# Machine-learning estimates for real and hypothetical materials (not simulated directly)

KNpO4 [P21/c], Mo on K's site
functional: ML-HSE06
remark: further charges may be stable
(1+/0) donor level above the valence band: 2.52 eV

Ga2SiS5 [Pnnm]
functional: ML-r2SCAN
static dielectric constant: 8.5

monolayer Sb2Te3 on IrTe2
functional: ML-r2SCAN+rVV10 with HSE06 band edges
remark: this method failed a lab check
Schottky barrier Φn: 0.23 eV

Nb4FeW [P4/mmm, #123]
functional: ML-r2SCAN
shear modulus G: 64 GPa